{"compound": "zircon dysprosium orthovanadate", "method": "ML-r²SCAN", "vibrational free energy (600 K) [meV/atom]": -43}